| Formula | Symmetry | Method | Rigidity modulus [GPa] |
|---|---|---|---|
| HfZrCoP2Rh2 | No. 164 | ML-r2SCAN | 88 |